Compound; Method; Grain-boundary segregation free energy ΔG_seg [eV]
Mo in Ni at 850 K; ML-DFT (r2SCAN); -0.28